Machine-learning estimates for real and hypothetical materials (not simulated directly).

Q: What does ML-DFT-r2SCAN give for non-crystalline H₃₅C₂₉Si₂₄N₁₂ (ρ = 2.577 g/cm³) (remark: a learned potential made the glass)?
A: The dielectric constant κ (static) is 7.7.